Machine-learning estimates, not calculations

At the surrogate r²SCAN+rVV10 level, a film of tetragonal MgF2(110) on tetragonal CdGeAs2(101) shows a work of separation W_sep of 0.41 J/m². According to surrogate r²SCAN+rVV10, a film of cubic Laves phase PrPt2(111) on tetragonal NbP(001) has a work of separation W_sep of 3.48 J/m². According to surrogate r²SCAN+rVV10, Pm-3m LaPb3(110) on Pa-3 PdAs2(110) has a work of separation W_sep of 1.77 J/m². According to surrogate r²SCAN+rVV10, a film of hexagonal CrSi2(10-10) on SnSe(010) [Cmcm] has a work of separation W_sep of 1.58 J/m². According to surrogate r²SCAN+rVV10, a film of orthorhombic NiSi(001) on rhombohedral Sr2NI(10-11) (remark: this method failed a lab check: work of separation) has a work of separation W_sep of 1.57 J/m². According to surrogate r²SCAN+rVV10, a film of orthorhombic NbB(010) on orthorhombic TiGe2(010) has a work of separation W_sep of 3.68 J/m². According to surrogate r²SCAN+rVV10, a film of monoclinic TaSb2(10-1) on tetragonal Nb5Se4(100) has a work of separation W_sep of 0.45 J/m². According to surrogate r²SCAN+rVV10, a film of tetragonal Zr3Te(110) on palmierite-type Ba3V2O8(01-12) (remark: this method failed a lab check: work of separation) has a work of separation W_sep of 1.56 J/m². At the surrogate r²SCAN+rVV10 level, a film of hexagonal Tc(0001) on TiO2(101) [P42/mnm] (remark: this method failed a lab check: work of separation) shows a work of separation W_sep of 2.21 J/m². According to surrogate r²SCAN+rVV10, a film of tetragonal Y2BiO2(101) on tetragonal NbAs(001) has a work of separation W_sep of 2.18 J/m². According to surrogate r²SCAN+rVV10, a film of hexagonal MoSe2(0001) on 1:2 ordered perovskite Ba3MgNb2O9(01-11) has a work of separation W_sep of 0.5 J/m². At the surrogate r²SCAN+rVV10 level, a film of monoclinic Ir4Si5(100) on cubic BaF2(110) (remark: this method failed a lab check: work of separation) shows a work of separation W_sep of 0.59 J/m².